Surrogate-model predictions

## cuprite Cu2O, Ga_O substitutional defect paired with the F_i defect at nearest-neighbour distance
ML-predicted HSE06 results
binding energy evaluated at the valence band's top: 2.03 eV

## zinc-blende CdTe, nearest-neighbour pair of F substituting for Te and Br on the Te sublattice
estimated HSE06 results
pair binding energy at total charge +2: 0.02 eV

## w-AlN, Mn_Al substitution paired with P in place of one N atom
ML-estimated HSE06 results
binding energy (positive if they attract) (Fermi level at the conduction band's bottom): 0.28 eV

## β-Si3N4, Fe_i defect immediately neighbouring C on the N sublattice
ML-estimated HSE06 results
neutral complex dissociation energy: 2.49 eV

## α-quartz SiO2 (P3221), nearest-neighbor pair of a F_i interstitial and K replacing a Si atom
ML-estimated HSE06 results
equilibrium binding energy at mid-gap: 0.44 eV

## monoclinic HfO2 (P21/c), F substituting for O directly beside a single Cu atom replacing Hf
ML-estimated HSE06 results
binding energy (positive if they attract) (Fermi level at mid-gap): 1.13 eV

## 4H-SiC (P63mc), substitutional Ag on the C site in the first coordination shell of S substituting for C
surrogate HSE06 results
fixed-charge binding energy for Ag_C(-2) + S_C(+2) → Ag_C–S_C(0): 1.83 eV

## periclase (MgO), carbon at an oxygen site paired with scandium at a magnesium site
ML-HSE06 results
binding energy evaluated at the valence band's top: -2.78 eV

## quartz-type GeO2, Li at an interstitial site next to interstitial Li
ML-HSE06 results
binding energy at E_F = the host's own trapped hole's level: -0.58 eV

## bixbyite Sc2O3, extra, interstitial copper atom beside tin in place of one scandium atom
estimated HSE06 results
pair binding energy (Sn_Sc(-1) + Cu_i(-1) → Sn_Sc–Cu_i(-2)): 0.34 eV

## zircon, ZrSiO4, complex of a lanthanum atom occupying a zirconium site and a Li_i interstitial
ML-predicted HSE06 results
energy gain upon La_Zr(0) + Li_i(+1) → La_Zr–Li_i(+1): 0.19 eV

## β-Ga2O3, Ba_Ga-P_O pair
surrogate HSE06 results
complex binding energy with E_F at the host's own trapped hole's level: 1.52 eV

## CaF2 (Fm-3m), Mn_Ca substitutional defect next to substitutional Y on the Ca site
ML-estimated HSE06 results
binding energy with pair and constituents neutral: 2.44 eV

## zinc-blende InP, Cd on In's site next to interstitial Ni
ML-HSE06 results
binding energy (positive if they attract) (between neutral defects): 0.96 eV

## HfZrO4 (Pc), La atom occupying a Zr site paired with Na on the Hf site, an ordered alloy
ML-predicted HSE06 results
association energy for La_Zr(+1) + Na_Hf(+1) → La_Zr–Na_Hf(+2): 0.82 eV

## hexagonal La2O3, C_La-N_O pair
ML-predicted HSE06 results
binding energy (positive if they attract) (C_La(-1) + N_O(-1) → C_La–N_O(-2)): 1.07 eV

## α-Al2O3, Y_Al-C_i pair
ML-HSE06 results
binding energy (positive if they attract) (Y_Al(0) + C_i(+4) → Y_Al–C_i(+4)): 0.4 eV

## Si-I, Cr on the Si site next to Ga at a Si site
estimated HSE06 results
binding energy associated with Cr_Si(+1) + Ga_Si(-1) → Cr_Si–Ga_Si(0): 0.79 eV

## bixbyite In2O3 (Ia-3), Co_i interstitial beside Sc substituting for In
ML-estimated HSE06 results
neutral-state association energy: 0.15 eV

## sphalerite ZnTe, complex of substitutional Hf on the Zn site and substitutional Mo on the Zn site at nearest-neighbour separation
ML-predicted HSE06 results
binding energy of the +3 complex: -0.42 eV

## monoclinic ZrO2, C on O's site next to Sb on Zr's site
surrogate HSE06 results
energy released by the reaction C_O(+4) + Sb_Zr(+1) → C_O–Sb_Zr(+5): 0.26 eV

## zinc-blende SiGe, B on the Ge sublattice paired with substitutional Ag on the Ge site at nearest-neighbour distance, an ordered alloy
estimated HSE06 results
charge-conserving binding energy for Ag_Ge(+1) + B_Ge(-1) → Ag_Ge–B_Ge(0): 0.42 eV

## bixbyite Y2O3, nearest-neighbor pair of an In_Y substitution and an In_Y substitution
ML-estimated HSE06 results
stabilization energy of the pair in In_Y(-2) + In_Y(0) → In_Y–In_Y(-2): 0.23 eV

## tetragonal SrTiO3, substitutional Ca on the Ti site in the first coordination shell of a vacant Sr site
surrogate HSE06 results
binding energy (Fermi level at the host's own trapped hole's level): 1.09 eV

## zinc-blende AlAs (F-43m), interstitial Co atom directly beside one Li atom in place of a host Al atom
surrogate HSE06 results
binding energy of the pair in charge state +1: 0.57 eV

## h-BN (P63/mmc), substitutional Mg on the B sublattice beside Li in place of one B atom
estimated HSE06 results
energy released by the reaction Li_B(0) + Mg_B(0) → Li_B–Mg_B(0): 2.43 eV

## 3C-GaP, Re at a site normally held by Ga directly beside the Mg_Ga substitutional defect
surrogate HSE06 results
fixed-charge binding energy for Mg_Ga(-1) + Re_Ga(+2) → Mg_Ga–Re_Ga(+1): 0.7 eV

## C (Fd-3m), Cl occupying one C site immediately neighbouring a single Si atom replacing C
ML-predicted HSE06 results
energy lowering upon pairing, Cl_C(-1) + Si_C(0) → Cl_C–Si_C(-1): 0.76 eV

## wurtzite GaN, Sn_Ga substitution next to an extra, interstitial iron atom
ML-predicted HSE06 results
binding energy of the pair in charge state +3: -1.11 eV

## crystalline InGaZnO4, with Ga and Zn ordered in rows, complex of Si at a Zn site and a F_i interstitial
ML-predicted HSE06 results
binding energy (positive if they attract) (between neutral defects): 2.92 eV

## rutile TiO2, missing O atom beside Te at an O site
estimated HSE06 results
binding energy (positive if they attract) (between neutral defects): 0.44 eV

## wurtzite ZnO (P63mc), interstitial Li as a nearest neighbour of the C interstitial
estimated HSE06 results
complex binding energy with E_F at the conduction band's bottom: 0.42 eV